A fitted model's guesses (not first-principles results):

Q: What does ML-r2SCAN give for ZnMg5Al6 (C2/m)?
A: The electrical resistivity times electron mean free path (ρ·λ) for transport along the best axis is 7.8 ×10⁻¹⁶ Ω m².

Q: What does ML-r2SCAN give for NiRhGaMg (R3m)?
A: The electrical resistivity times electron mean free path (ρ·λ) for transport along the best axis is 9.9 ×10⁻¹⁶ Ω m².

Task: estimate the ML-r2SCAN result for CeCo2P2 (P4/nmm).
Answer: electrical resistivity times electron mean free path (ρ·λ) for transport along the best axis 16.7 ×10⁻¹⁶ Ω m²

Q: What does ML-r2SCAN give for Sc5AuIn2 (Pbam)?
A: The electrical resistivity times electron mean free path (ρ·λ) for transport along the best axis is 25.6 ×10⁻¹⁶ Ω m².

Task: estimate the ML-r2SCAN result for HfPd2Au2 (C2/m).
Answer: electrical resistivity times electron mean free path (ρ·λ) for transport along the best axis 13.3 ×10⁻¹⁶ Ω m²

Q: What does ML-r2SCAN give for Fe2CoB21 (F222)?
A: The electrical resistivity times electron mean free path (ρ·λ) for transport along the best axis is 46.9 ×10⁻¹⁶ Ω m².

Task: estimate the ML-r2SCAN result for La3CSb (P63/mmc).
Answer: electrical resistivity times electron mean free path (ρ·λ) for transport along the best axis 19.6 ×10⁻¹⁶ Ω m²

Q: What does ML-r2SCAN give for La6Al8Zn9Ag6Ru2 (Fdd2)?
A: The electrical resistivity times electron mean free path (ρ·λ) for transport along the best axis is 22.5 ×10⁻¹⁶ Ω m².

Q: What does ML-r2SCAN give for Ti4Ga15CuB6C2 (P-4m2)?
A: The electrical resistivity times electron mean free path (ρ·λ) for transport along the best axis is 18.3 ×10⁻¹⁶ Ω m².

Q: What does ML-r2SCAN+rVV10 give for LaTiBi3 (P-1)?
A: The electrical resistivity times electron mean free path (ρ·λ) for transport along the best axis is 21.6 ×10⁻¹⁶ Ω m².

Q: What does ML-r2SCAN give for Sc2AgSn (Amm2)?
A: The electrical resistivity times electron mean free path (ρ·λ) for transport along the best axis is 14.8 ×10⁻¹⁶ Ω m².

Task: estimate the ML-r2SCAN result for VRh2Pt4 (C2/m).
Answer: electrical resistivity times electron mean free path (ρ·λ) for transport along the best axis 9.1 ×10⁻¹⁶ Ω m²